Estimated by a model fitted to DFT

alpha-quartz SiO2 in P3221, Sn substituting for Si immediately neighbouring Ag substituting for Si by ML-estimated HSE06 => binding energy (positive if they attract) (Ag_Si(+1) + Sn_Si(0) → Ag_Si–Sn_Si(+1)) 0.39 eV
InGaZnO4 in P2/m, substitutional W on the Ga sublattice next to interstitial H, an ordered alloy by ML-HSE06 => binding energy (positive if they attract) (W_Ga(+2) + H_i(+1) → W_Ga–H_i(+3)) -0.49 eV
w-AlN, nearest-neighbor pair of a carbon interstitial and iron at an aluminum site by ML-predicted HSE06 (remark: shallow levels aren't counted) => E_C − ε(-2/-3) 0.89 eV
monoclinic HfO2, substitutional Lu on the Hf sublattice next to P in place of one Hf atom by ML-predicted HSE06 (remark: shallow levels aren't counted) => location of ε(0/-2) above the valence band edge 4.28 eV
3C-SiC, Ga-on-C substitution immediately neighbouring one Cu atom in an interstitial position by surrogate HSE06 => stabilization energy of the pair in Ga_C(-1) + Cu_i(+1) → Ga_C–Cu_i(0) 0.97 eV
diamond, Ga on C's site next to Pd on C's site by ML-predicted HSE06 => binding energy in the neutral charge state 3.05 eV
argutite (GeO2), Al on Ge's site next to Mg on Ge's site by estimated HSE06 => binding energy (positive if they attract) (Al_Ge(-1) + Mg_Ge(0) → Al_Ge–Mg_Ge(-1)) 0.38 eV
Si2N2O, Se substituting N and migrating via a N vacancy carrying total charge +2, orthorhombic by ML-estimated HSE06 => activation energy for migration 4.77 eV
β-Ga2O3, Na interstitial adjacent to the Zr-on-Ga substitution by ML-estimated HSE06 => binding energy (positive if they attract) (between neutral defects) -0.34 eV
silicon, Se on Si's site next to interstitial H by ML-predicted HSE06 (remark: shallow levels aren't counted) => +1/0 level relative to the VBM 1.04 eV
θ-Al2O3, interstitial Cu next to interstitial Mn by estimated HSE06 => binding energy of the pair in charge state 0 1.18 eV
wurtzite GaN in P63mc, indium replacing a gallium atom paired with a vacancy on the gallium site by ML-estimated HSE06 (remark: shallow levels aren't counted) => ε(-2/-3) referenced to the valence band edge 2.25 eV
Cu2O in Pn-3m, 1NN complex of substitutional As on the Cu site with the Cu vacancy by estimated HSE06 => binding energy for E_F pinned at mid-gap 0.9 eV
HfZrO4 in Pc, C on Zr's site next to La on Zr's site, an ordered alloy by ML-estimated HSE06 => complex binding energy, C_Zr(+1) + La_Zr(0) → C_Zr–La_Zr(+1) 1.14 eV
zinc-blende AlAs in F-43m, Te_As substitutional defect paired with a single K interstitial at nearest-neighbour distance by ML-predicted HSE06 => binding energy (positive if they attract) (Fermi level at the valence band's top) -0.35 eV
wurtzite BeO in P63mc, nearest-neighbour configuration of a single As atom replacing Be and an interstitial N atom by estimated HSE06 => charge-conserving binding energy for As_Be(-1) + N_i(-3) → As_Be–N_i(-4) 0.19 eV
monoclinic ZrO2 in P21/c, nearest-neighbour pair of one W atom in place of a host Zr atom and Na at a site normally held by Zr by ML-predicted HSE06 => charge-neutral pair binding energy 5.53 eV
bulk 2H-MoS2, complex of an Al atom occupying a Mo site and substitutional P on the S sublattice by surrogate HSE06 => binding energy for Al_Mo(-1) + P_S(-1) + 2 h⁺ → Al_Mo–P_S(0) 0.5 eV
zinc-blende ZnS in F-43m, Fe_Zn-Zn_S complex by ML-HSE06 => pair binding energy for a Fermi level at the conduction band's bottom 0.92 eV
rhombohedral LaAlO3 in R-3c, As_Al-B_Al complex by ML-estimated HSE06 (remark: shallow levels aren't counted) => thermodynamic +2/0 level above the valence band 3.4 eV
rutile SnO2 in P4_2/mnm, B dopant on a Sn site complexed with a vanadium interstitial defect by surrogate HSE (remark: shallow levels aren't counted) => transition level ε(+1/0) measured from the VBM 2.71 eV
beta-Si3N4, Be-on-Si substitution immediately neighbouring Be at an interstitial site by ML-estimated HSE06 => binding energy of the pair in charge state -2 0.67 eV
zinc-blende ZnTe, nearest-neighbour pair of Cl occupying one Te site and one S atom in place of a host Te atom by ML-estimated HSE06 => binding energy evaluated at the conduction band's bottom 0.24 eV
wurtzite ZnO in P63mc, Hf on the Zn sublattice paired with Ga at a site normally held by Zn at nearest-neighbour distance by estimated HSE06 => energy lowering upon pairing, Ga_Zn(+1) + Hf_Zn(+2) → Ga_Zn–Hf_Zn(+3) -0.87 eV